Compound  Symmetry  Theory  Remark  Result
N4 Si3  P63/m, No. 176  ML-r2SCAN, quasi-harmonic to first order  -  mean linear thermal expansion coefficient at 300 K from r2SCAN 0.9 10⁻⁶/K
Cs2PbTiO4  R3m  ML-r2SCAN meta-GGA  -  estimated electronic band gap 3.91 eV
Hf1 N4 Si2(110) surface  P4122, No. 91  ML-r2SCAN meta-GGA  -  ionization potential (IP) 5.14 eV
Ir(111) on V2O5(001) (shcherbinaite structure)  -  ML-r2SCAN+rVV10 with HSE06 band edges  -  electron Schottky barrier 0.47 eV
NiAl on Ge(111)  -  ML-r2SCAN with HSE06 band edges  this method failed a lab check  electron Schottky barrier 0.56 eV
InPt/amorphous HfO2 stack  -  ML-r2SCAN meta-GGA  a learned potential made the glass  unrelaxed W_sep 0.90 J/m2
SrSnO3–BaZrO3 heterointerface (substrate: K0.5Na0.5TaO3(001))  -  an ML model of a dielectric-dependent hybrid + SOC  this method failed a lab check  valence-band edge of SrSnO3 above that of BaZrO3 -0.40 eV
monolayer ZrNCl on Cd(10-10)  -  ML-r2SCAN+rVV10  -  unrelaxed work of adhesion 0.29 J/m2